Estimated by a model fitted to DFT

At the ML-predicted r²SCAN+rVV10 level, a film of BaHfN2 (001) (P4/nmm) on MgSiAs2 (101) (I-42d) shows a W_sep of 1.17 J m⁻².
At the ML-predicted r²SCAN+rVV10 level, a film of MgPd (111) (Pm-3m) on Fe2O3 (0001) (R-3c) (remark: this method failed a lab check: work of separation) shows a W_sep of 2.85 J m⁻².
According to ML-predicted r²SCAN+rVV10, a film of CuInO2 (11-20) (R-3m) on SrAs (10-10) (P-62m) has a W_sep of 1.6 J m⁻².
At the ML-predicted r²SCAN+rVV10 level, a film of ZnF2 (110) (P4_2/mnm) on YNiSb (110) (F-43m) shows a W_sep of 1.15 J m⁻².
According to ML-predicted r²SCAN+rVV10, a film of Nb5Si3 (110) (I4/mcm) on Al (100) (Fm-3m) has a W_sep of 3.55 J m⁻².
At the ML-predicted r²SCAN+rVV10 level, a film of Si (100) (Fd-3m) on Ba4Sb2O (001) (I4/mmm) shows a W_sep of 1.14 J m⁻².
According to ML-predicted r²SCAN+rVV10, P4/mbm V3B2(100) on P63/mmc RhTe(10-10) has a W_sep of 3.25 J m⁻².
According to ML-predicted r²SCAN+rVV10, a film of Gd2BiO2 (103) (I4/mmm) on Cd (10-10) (P6_3/mmc) has a W_sep of 0.67 J m⁻².